Surrogate-model predictions for possibly hypothetical materials (not simulated directly):

P-6m2 GaSe(0001) on P63/mmc Ru(0001) was studied in ML-r2SCAN+rVV10 (remark: this method failed a lab check), where its W_sep equals 1.20 J m⁻².

Ga11 Pt2 Sr2 Ta4 Ti1 (space group P-3m1) was studied in ML-DFT (LDA), where its ΔHf equals -0.44 eV per atom.

Within ML-HSE06+SOC, GaAs/Al0.1875Ga0.8125P0.5Sb0.5 on GaAs(110) (remark: this method failed a lab check) is found to have a conduction band offset (Al0.1875Ga0.8125P0.5Sb0.5 relative to GaAs) of 0.12 eV.

Zr3Co2Si4 (space group C2/m) was studied in ML-DFT (r2SCAN), where its intraband plasma frequency equals 2.39 eV.